rhombohedral LiLa$_2$Mg$_3$ [R$\bar{3}$m] | ML-r²SCAN | estimated electronic band gap 0.00 eV
non-crystalline 73.9WO$_3$·13.6Al$_2$O$_3$·12.5SiO$_2$ | ML-r2SCAN with HSE06's shift (remark: a learned potential made the glass; this method failed a lab check) | estimated Tauc optical gap 4.25 eV